Estimates, from a fitted model

ML-estimated E_g [electron volts]
CaSc2Se4 is 1.84
Sr3Ga2N4 is 2.41
Tl4SnSe4 is 1.21
Cs2P2Pt is 1.05
CsLiTm2Sb2O9 is 4.26
Sc2Cd3Ge2.25Si0.75O12 is 4.26
SnS0.71Se1.29 is 1.46
Y0.2CdP0.8Se3 is 2.11
LiY0.95Lu0.05F4 is 10.85
As3H12Rh3C16S5 is 2.74
HfZrS3.6Te2.4 (Pm) is 0.99
NaHgPO4 is 3.96
Hg0.06Cd0.94S is 2.20
K6Zn5Ge9Te2S24 is 2.84
KLiY0.96Yb0.04F5 is 9.75
CuGeSbSe0.61S2.39 is 1.34
Gd0.3La0.7CoO3 is 1.02
RbV0.2Sb0.8Se2 is 1.11
Cs4BiSe7F3 is 1.32
Si0.001C0.999 is 5.47
Ni0.8Fe0.2O2 is 0.76
In0.8Ga0.2CuSe2 is 1.10
Ca2NiI2O2 is 2.73
Sr3Er2NbP5S17 is 2.41